Formula	Space group	Case	Functional	Remark	Result
Ta3Pt intermetallic	P-4m2	-	ML-r2SCAN	-	mean linear thermal expansion at 300 K 6.0 ppm/K
SrY2Si3O10	P-1	Zn on Y's site	ML-HSE06	further charges may be stable	transition level above valence band (0/-1) 1.08 eV
glassy B28.6Mg7Y5.8O58.6	-	-	ML-r²SCAN+rVV10	a learned potential made the glass	formation energy -2.83 eV/atom
lutetium orthotantalate	Pnc2	Ta interstitial (Ta_{i})	ML-DD-RSH-CAM	further charges may be stable	transition level above valence band (+1/0) 5.28 eV
MgSe	P63/mmc	(11-24) surface	ML-PBEsol	-	ionization potential 5.39 eV
MgS0.875Te0.125/Si0.875Ge0.125 on Si(001)	-	-	ML-HSE06 + SOC	this method failed a lab check	electron barrier from the first layer into the second -0.45 eV
amorphous SiO2/HfO2 stack with an oxide layer whose cations are 75% boron and 25% calcium	-	-	ML-r2SCAN	a learned potential made the glass; this method failed a lab check; the HfO2 is largely crystalline	threshold shift -0.463 V
Pd5ZnFe intermetallic	P4/mmm	(113) surface	ML-r2SCAN	-	surface energy 1.58 J/m2
cubic ScSb(100)/tetragonal ThSiO4(100)	-	-	ML-r²SCAN+rVV10 with HSE06 band edges	this method failed a lab check	electron barrier 2.13 eV
Cu(111)/single-layer SnO junction	-	-	ML-r²SCAN+rVV10 with HSE06 band edges	this method failed a lab check	electron barrier 1.47 eV
CaAu/amorphous ZrO2 interface	-	-	ML-r2SCAN	a learned potential made the glass	unrelaxed work of separation 2.48 J/m²
K2TiTe3O12	R-3m	-	ML-r2SCAN	-	estimated band gap 2.44 eV
N impurity in Cu at T = 450 K	-	-	ML-r2SCAN	-	free energy of segregation to grain boundaries -0.66 eV
SrHfO3/SrGeO3 heterojunction on PbZr0.25Ti0.75O3(001)	-	-	an ML model of a dielectric-dependent hybrid + SOC	this method failed a lab check	hole barrier from the first layer into the second -0.51 eV
AcCu3	R-3m	-	ML-r²SCAN+rVV10	-	estimated band gap 0.00 eV
MgUSnIr3 intermetallic	P2/m	-	ML-r2SCAN	-	bulk modulus 171 GPa
tetragonal Ta2Ni(110)/orthorhombic Zn2SnO4(100) [spinel (110)]	-	-	ML-r²SCAN+rVV10 with HSE06 band edges	this method failed a lab check	electron barrier -0.17 eV
VTeF2	P2/c	-	ML-r²SCAN+U+rVV10	-	formation energy -2.06 eV/atom
NdCr19O48	Immm	(121) surface	ML-RPBE	-	adsorption energy of H by RPBE -1.07 eV
Bi2Te2S	Cmc21	at 300 K	ML-r²SCAN+rVV10	-	isotopically pure lattice thermal conductivity 1.10 W/(m K)
P6/mmm HfB2(0001) on P63/mmc MoS2(0001)	-	-	ML-r²SCAN+rVV10 with HSE06 band edges	this method failed a lab check	electron barrier 0.63 eV
W7Nb intermetallic	R-3m	(01-11) surface	ML-PBEsol	-	surface energy 3.70 J/m2
NbPd3 on a 3C-SiC(110) substrate	-	-	ML-r2SCAN	-	interface energy 1.79 J/m²
RhTe2/single-layer MoS2 junction	-	-	ML-r²SCAN+rVV10 with HSE06 band edges	this method failed a lab check	electron barrier 0.81 eV
glassy Hf24Ta8O68	-	-	ML-r²SCAN+rVV10	a learned potential made the glass	density 9.12 g/cm³
MgSe0.375Te0.625/MgS0.25Se0.4375Te0.3125 on GaSb(001)	-	-	ML-HSE06 + SOC	this method failed a lab check	hole barrier from the first layer into the second 0.29 eV
Na(C2H5O2I)(IO3)	Cc	-	ML-r2SCAN	without LO-TO splitting	highest zone-center phonon 3579 cm-1
Sc4ZnGa intermetallic	P2_1/m	(100) surface	ML-r2SCAN	-	surface energy 1.34 J/m2
NaxAg1−xSbO3 (x = 0.5)/KxNa1−xNbO3 (x = 0.5) heterojunction on Ba0.5Pb0.5TiO3(001)	-	-	an ML model of a dielectric-dependent hybrid + SOC	this method failed a lab check	hole barrier from the first layer into the second 0.48 eV
LaYGa2Pt12 intermetallic	Cmmm	(110) surface	ML-r2SCAN	-	work function 4.48 eV
cubic CeO2(111)/orthorhombic La3TaO7(110) heterostructure	-	-	ML-r²SCAN+rVV10 with HSE06 band edges	-	valence offset (film less substrate) -0.90 eV
Pd(111)/NaF(001) (rock salt type) stack	-	-	ML-r²SCAN+rVV10 with HSE06 band edges	-	electron barrier 4.70 eV